Learned estimates of DFT results for real and hypothetical materials (not simulated directly):

[ML-r2SCAN+rVV10] BGaN2 [No. 24]: ρ_calc = 4.99 g/cm³
[ML-r²SCAN] AcGaAs [No. 189]: vib. free energy (100 K) = 12.6 meV per atom
[ML-r²SCAN] MnCu2SiSe2S2 [No. 42]: vib. free energy (600 K) = -144 meV per atom
[ML-r2SCAN+U] Na2NiGaF7 [Pnma]: largest gap in the phonon spectrum = 13 1/cm
[ML-r²SCAN] SnTm2Pd5 [No. 139]: luminous transmittance T_lum for a 10 nm thin film = 27.4 %
[ML-r²SCAN] Mn4Mg2La [No. 139]: absorptive part of the interband relative permittivity at 5 eV = 5.67
[ML-r2SCAN+rVV10 shifted to the HSE06 gap] RbW3O7F5 [C2/m]: limiting efficiency of a 0.5-micrometre-thick solar cell based on the direct absorption spectrum = 0.0 %
[ML-r²SCAN] amorphous Hf–Ti–B alloy (77 at.% Hf, 3 at.% Ti and 20 at.% B) (remark: a learned potential made the glass): mean coordination = 11.7
[ML-r²SCAN] spinel dilithium tetrachlorozincate: elastic modulus (E) = 44.0 GPa
[ML-r²SCAN] CdTlSe2 [No. 166]: absorptive part of the interband relative permittivity at 1 eV = 2.41
[ML-r²SCAN] AuNbRh2 [No. 139]: reflectivity (550 nm) = 58.6 %
[ML-r²SCAN] Cu4Mg2Pr [No. 139]: reflectivity (633 nm) = 64.6 %
[ML-r2SCAN shifted to the HSE06 gap] Zr2SiO6 [No. 62]: refractive index n (λ → ∞) = 1.96
[ML-r²SCAN] MgYBSiO6 [No. 14]: ρ_calc = 4.10 g/cm³
[ML-r2SCAN+U] V2CrKO7 [No. 13], at 300 K: phonon frequency below which 50% of the heat is carried = 70.2 1/cm
[ML-r2SCAN+rVV10] TiSi2(010) (C54 structure)–Cu(001) interface: interfacial distance = 1.46 Å
[ML-r²SCAN] Ba4MgZnNi4GePt [F-43m]: position of the lowest plasmon resonance = 9.6 eV
[ML-r2SCAN+rVV10 shifted to the HSE06 gap] NpY2Tl2S6 [No. 12]: limiting efficiency of a 0.5-micrometre-thick solar cell based on the direct absorption spectrum = 6.8 %
[ML-r²SCAN] Zn5Fe6 [No. 12], (11-1) face: azimuthally averaged tensile surface stress = 1.54 N/m
[ML-r²SCAN] BaCaAlF3 [R-3m]: real part ε_1 of the complex permittivity for 633 nm light = 1.6
[ML-r2SCAN+U] Co8YCaSr2S14 [No. 1]: v_m = 2.74 km s⁻¹
[ML-r²SCAN] NiCo8Ga3AlNb3 [No. 139]: single-crystal elastic constant C66 = 84.1 GPa
[ML-r²SCAN] Hf2PtH2 [I4/mmm]: absorptive part of the interband relative permittivity at 3 eV = 8.0
[ML-r²SCAN] Au4Zn4Al3Ba [No. 99]: E_coh = 3.05 eV atom⁻¹
[ML-r²SCAN] Cd3Mg2CaSi6P12 [No. 29], (010) face: occupied surface-state energy referenced to the valence band top = 0.194 eV
[ML-r²SCAN] Au8Rh5Ti3U2 [No. 129]: reflectance at the local minimum of the reflection spectrum = 52.5 %
[ML-r²SCAN] SnPtCa [No. 194]: smallest eigenvalue of the unscreened plasma frequency tensor = 4.77 eV
[ML-r²SCAN] BiSnNb [No. 69]: Θ_D = 276 K
[ML-r²SCAN] IrCa3C4 [No. 12]: reflectivity (450 nm) = 33.4 %
[ML-r²SCAN] RbAl2InTe4 [P-1], at 300 K: lattice thermal diffusivity = 0.44 mm²/s
[ML-r²SCAN] BiV3O9 [P21/c], at 300 K: lattice thermal diffusivity = 0.61 mm²/s
[ML-r2SCAN+rVV10] Fm-3m ErAs(100) on I41/amd Mo2N(001), fit 2: ΔΦ (ErAs relative to Mo2N) = 0.35 eV